A machine-learned model estimated all of the following values to approximate the stated functional; they are not calculations or measurements. Some random noise has been added.

With estimated r2SCAN, the energy of segregation (dopant at the optimal interface site minus dopant in the semiconductor) for a single Au interstitial where amorphous Hf2La2O7 meets Si(001) (remark: an idealized interface; a learned potential made the glass) is about -1.8 eV.
Method: estimated r2SCAN; property: segregation energy; structure: the Ag interstitial placed at the Pt2Si-on-SiGe(110) interface (remark: an idealized interface); value: -2.0 eV.
Question: For Sn substituting for Ge at the boundary between Ge(001) and a film of amorphous TiO2 (remark: an idealized interface; a learned potential made the glass), what is the segregation energy in estimated r2SCAN? Answer: -0.2 eV.
For the NbIr/Si(110) interface with the Li_i defect (remark: an idealized interface), the interfacial segregation energy (energy at the preferred interface site, taking the semiconductor interior as zero) at the estimated r2SCAN level of theory is -1.0 eV.
The estimated r2SCAN number for the interfacial segregation energy (energy at the preferred interface site, taking the semiconductor interior as zero) of P on the Si sublattice at the interface of amorphous Y2Zr2O7 on Si3Ge(001) (remark: an idealized interface; a learned potential made the glass) is about -0.57 eV.
Estimated r2SCAN predicts the segregation energy (energy change on moving the dopant from inside the semiconductor to its most stable interface site) for YC2 (relaxed from COD 1532420) on Si(110) with one F atom in an interstitial position at the interface (remark: an idealized interface) to be -2.33 eV.
Turning to an interface between amorphous Ga2O3 and Ge(001) containing an interstitial Co atom (remark: an idealized interface; a learned potential made the glass), the estimated r2SCAN bulk-to-interface transfer energy (dopant energy at the best interface site minus that in the semiconductor) amounts to -0.7 eV.
The table lists the estimated r2SCAN segregation energy (minimum dopant energy over interface sites minus its energy within the semiconductor) for a single Li interstitial sitting between the V3Ge film and the Si(111) surface (remark: an idealized interface) as about -0.9 eV.
Next is the N interstitial at an interface site in the TiAl (L10)/Si(001) stack (remark: an idealized interface), where estimated r2SCAN puts the interface segregation energy (referenced to the dopant inside the semiconductor, negative if the best interface site attracts it) at -2.5 eV.
With exchange and correlation described by estimated r2SCAN, the bulk-to-interface segregation energy for Se on a host lattice site at the interface between Pd5B2 and Si(111) (remark: an idealized interface) is about -2.1 eV.
With exchange and correlation described by estimated r2SCAN, the best-site segregation energy (interface minus semiconductor interior) for Al on the Si sublattice sitting between the WGe2 film and the Si(110) surface (remark: an idealized interface) is -0.98 eV.
For an extra W atom between lattice sites at the buried interface of YGe-covered Si(001) (remark: an idealized interface), estimated r2SCAN gives the segregation energy (energy change on moving the dopant from inside the semiconductor to its most stable interface site) as -1.9 eV.
For the bulk-to-interface transfer energy (dopant energy at the best interface site minus that in the semiconductor) of substitutional Ga in the interfacial region of TiGe2/SiGe(001) (remark: an idealized interface), estimated r2SCAN yields -0.03 eV.
Evaluating the interface segregation energy for substitutional Bi on the Si site sitting between the amorphous Zr0.9Y0.1O1.95 film and the Si(001) surface (remark: an idealized interface; a learned potential made the glass) with estimated r2SCAN gives -0.8 eV.
Property: dopant segregation energy (best interface site relative to the semiconductor interior, negative if the interface is preferred); system: the C-on-Si substitution at an interface site in the YCu2/Si(111) stack (remark: an idealized interface); estimated r2SCAN value: about -0.1 eV.
The estimated r2SCAN interface segregation energy (referenced to the dopant inside the semiconductor, negative if the best interface site attracts it) for the VCoSi (relaxed from COD 8102916)/Si(111) interface with Au at an interstitial site (remark: an idealized interface) is -2.15 eV.
Within the estimated r2SCAN approximation, the minimum segregation energy (interface minus semiconductor interior, at the most favourable site) for the Zr interstitial in the interfacial region of Rh/Ge(110) (remark: an idealized interface) takes the value -3.6 eV.
